Surrogate-model predictions

We ran ML-predicted r²SCAN+rVV10 on Pm-3m TmIn3(100) on Pm-3m Sr3SnO(100) and found that its work of separation per unit area is 1.4 J/m^2.
When NiSi (011) (Pnma)/SrZn$_2$As$_2$ (10$\bar{1}$1) (P$\bar{3}$m1) is calculated with ML-predicted r²SCAN+rVV10 (remark: this method failed a lab check: work of separation), the work of separation per unit area is 1.4 J/m^2.
We ran ML-predicted r²SCAN+rVV10 on HfSe$_3$ (101) (P2$_1$/m)/As$_2$Te$_3$ (001) (C2/m) and found that its work of separation per unit area is 0.3 J/m^2.
When P-43m Cu3NbS4(110) on Cc Ga2Se3(010) is calculated with ML-predicted r²SCAN+rVV10, the work of separation per unit area is 0.8 J/m^2.
When Ti$_3$InN (110) (Pm$\bar{3}$m)/VNi$_3$ (001) (I4/mmm) is calculated with ML-predicted r²SCAN+rVV10, the work of separation per unit area is 4.4 J/m^2.
When ZrB$_{12}$ (100) (Fm$\bar{3}$m)/NdZn (100) (Pm$\bar{3}$m) is calculated with ML-predicted r²SCAN+rVV10, the work of separation per unit area is 3.8 J/m^2.
When Pbam Ru5Si3(100) on Pnma BaCl2(001) is calculated with ML-predicted r²SCAN+rVV10 (remark: this method failed a lab check: work of separation), the work of separation per unit area is 0.9 J/m^2.
We ran ML-predicted r²SCAN+rVV10 on ZnIn$_2$Se$_4$ (100) (I$\bar{4}$)/ZnPdF$_6$ (01$\bar{1}$2) (R$\bar{3}$) and found that its work of separation per unit area is 0.5 J/m^2.
When R-3m CuCrO2(01-12) on P63/mmc InGaO3(11-20) is calculated with ML-predicted r²SCAN+rVV10, the work of separation per unit area is 1.3 J/m^2.
When Mg (0001) (P6$_3$/mmc)/Sn (101) (I4$_1$/amd) is calculated with ML-predicted r²SCAN+rVV10, the work of separation per unit area is 1.2 J/m^2.
We ran ML-predicted r²SCAN+rVV10 on Pd$_2$Si (0001) (P$\bar{6}$2m)/YPt$_2$ (111) (Fd$\bar{3}$m) and found that its work of separation per unit area is 3.4 J/m^2.
When Zr (0001) (P6$_3$/mmc)/AgCd$_2$GaS$_4$ (100) (Pmn2$_1$) is calculated with ML-predicted r²SCAN+rVV10 (remark: this method failed a lab check: work of separation), the work of separation per unit area is 2.7 J/m^2.
When a film of tetragonal TaTe4(100) on cubic K2PtCl6(100) is calculated with ML-predicted r²SCAN+rVV10 (remark: this method failed a lab check: work of separation), the work of separation per unit area is 0.2 J/m^2.
We ran ML-predicted r²SCAN+rVV10 on GeO$_2$ (10$\bar{1}$1) (P3$_1$21)/ScNbO$_4$ (010) (P2/c) and found that its work of separation per unit area is 1.3 J/m^2.
When CaMg$_2$N$_2$ (0001) (P$\bar{3}$m1)/Na$_2$Se (111) (Fm$\bar{3}$m) is calculated with ML-predicted r²SCAN+rVV10, the work of separation per unit area is 0.4 J/m^2.
We ran ML-predicted r²SCAN+rVV10 on Ni (001) deposited on Sr-terminated SrMoO$_3$ (001) (remark: this method has passed no lab check, and failed one on pairs that react) and found that its interface separation energy is 1.5 J/m^2.
We ran ML-predicted r²SCAN+rVV10 on IrO$_2$ (100) (P4$_2$/mnm)/LaAlO$_3$ (01$\bar{1}$2) (R$\bar{3}$c) (remark: this method failed a lab check: work of separation) and found that its work of separation per unit area is 1.5 J/m^2.
We ran ML-predicted r²SCAN+rVV10 on La (111) deposited on TaN-terminated ε-TaN-structured TaN (0001) (remark: this method has passed no lab check, and failed one on pairs that react) and found that its interface separation energy is 3.4 J/m^2.
We ran ML-predicted r²SCAN+rVV10 on Fm-3m Au(100) on I41/a BaAu2O4(100) (remark: this method failed a lab check: work of separation) and found that its work of separation per unit area is 1.7 J/m^2.
When P-3m1 SnSe2(0001) on I-42d CuInS2(101) is calculated with ML-predicted r²SCAN+rVV10, the work of separation per unit area is 0.3 J/m^2.
We ran ML-predicted r²SCAN+rVV10 on NbSi$_2$ (10$\bar{1}$0) (P6$_2$22)/CaS (100) (Fm$\bar{3}$m) (remark: this method failed a lab check: work of separation) and found that its work of separation per unit area is 1.2 J/m^2.
We ran ML-predicted r²SCAN+rVV10 on Ge (100) (Fd$\bar{3}$m)/Sb$_2$AsS$_2$ (20$\bar{1}$) (C2/m) and found that its work of separation per unit area is 0.6 J/m^2.
When Ti$_3$Se$_4$ (11$\bar{2}$0) (P6$_3$/m)/TiSi$_2$ (010) (Cmcm) is calculated with ML-predicted r²SCAN+rVV10, the work of separation per unit area is 1.9 J/m^2.
When Cmcm ScGe2(010) on P21/m HfS3(001) is calculated with ML-predicted r²SCAN+rVV10 (remark: this method failed a lab check: work of separation), the work of separation per unit area is 1.9 J/m^2.